# Output of a DFT surrogate for known or invented materials

crystal  functional  remark  n-type Schottky barrier height [eV]
LaNi₂(100)/AlN(101̄0) interface  ML-r2SCAN+rVV10 with HSE06 band edges  this method failed a lab check  2.6